However they are worded, all statements below give machine-learned estimates of the named method's results, not calculations or measurements. Some random noise has been added.

The ML-r2SCAN number for the segregation energy (dopant energy at the best interface site minus that inside the semiconductor) of a single Pt interstitial at the a-Al0.8Y0.2O1.5/Ge (001) interface (remark: an idealized interface; a learned potential made the glass) is about -0.8 eV.
Density functional theory with ML-HSE06 puts the total binding energy (energy released on assembling the neutral cluster from isolated neutral defects) for the dopant-decorated vacancy TeP3V in germanium at 6.8 eV.
Property: stepwise interstitial binding energy; system: a single GeV defect in diamond cubic Si (Fd-3m) after capturing the O interstitial (remark: all defects neutral); ML-HSE06 value: 2.6 eV.
The ML-HSE06 number for the pairing energy (isolated neutral defects minus neutral pair, positive if bound) of ML MoSe2 containing a single O atom replacing Se and W on the Mo sublattice as nearest neighbours is 0.3 eV.
ML-r2SCAN segregation energy (best interface site versus semiconductor bulk, negative values favour pile-up) for Ag3Sb (relaxed from COD 1510041) on Si (111) with the Sn_Si substitutional defect at the interface (remark: an idealized interface): about -0.9 eV.
At the ML-r2SCAN+rVV10 level, the relaxed separation work (lower of the values for leaving the impurity on the film or on the substrate) for Ti-terminated Ti5Si3 (0001) (Mn5Si3 structure) coated with Co (0001), with a sheet density of 1.0e15 B atoms per cm² at the boundary (remark: this method has passed no lab check, and failed one on pairs that react) is 3.8 J/m².
The ML-r2SCAN+rVV10 number for the impurity-modified work of separation of Sn (100) on AlF3 (01-12) (rhombohedral trifluoride structure) with an amount of Cl equivalent to 1/3 ML between them (remark: this method failed a lab check: a work of adhesion's change between two substrates) is 0.63 J/m².
With exchange and correlation described by ML-HSE06, the binding energy (drop in energy from two distant neutral defects to one neutral pair) for a pair of adjacent defects in ML WSe2 comprising the Ti_W substitutional defect and H occupying one Se site is about 1.3 eV.
Turning to a layer of In (101) on a substrate of HfSiO4 (101) (zircon structure) with Cl at 0.90 monolayer coverage sandwiched between them (remark: this method failed a lab check: a work of adhesion's change between two substrates), the ML-r2SCAN+rVV10 relaxed separation energy per unit area amounts to 0.93 J/m².
As for the Pt (111)/YOF (0001) (rhombohedral oxyfluoride structure) interface after the addition of 9.2e14 B atoms per square centimetre (remark: not checked against measurements), the interfacial work of separation with ML-r2SCAN comes out at about 0.0 J/m².
Next is the Nb_i–Ti_Cd complex in cubic CdTe, where ML-HSE06 puts the binding energy (neutral defects, energy cost of separating the pair) at 1.8 eV.
The entry for the interface between Cu (111) and CaO (001) (rock salt structure) containing 8.8e14 N atoms per square centimetre (remark: this method failed a lab check: a work of adhesion's change between two substrates) records the ML-r2SCAN+rVV10 film-substrate work of separation (including relaxation, with the impurity remaining on the surface where it is more stable) as about 0.4 J/m².
